Within an ML model of a learned potential, a-(SiO2)0.736(Y2O3)0.227(TiO2)0.037 is found to have a density of 3.38 g/cm³.
Within an ML model of a learned potential, a-Ge9Si6Se85 (at.%) is found to have a density of 3.85 g/cm³.
a-Ge22Te54Se24 (at.%) was studied in an ML model of a learned potential, where its density equals 4.95 g/cm³.
amorphous La43Si41Al16 oxide was studied in an ML model of a learned potential, where its density equals 4.34 g/cm³.
Within an ML model of a learned potential, a-(SiO2)0.743(Sc2O3)0.143(TiO2)0.114 is found to have a density of 2.58 g/cm³.
a-La32Ge6Si14Te48 (at.%) was studied in an ML model of a learned potential, where its density equals 5.32 g/cm³.
a-(La2O3)0.267(Ta2O5)0.26(SiO2)0.473 was studied in an ML model of a learned potential, where its density equals 5.71 g/cm³.
amorphous As23Ge8Se42Te27 was studied in an ML model of a learned potential, where its density equals 4.63 g/cm³.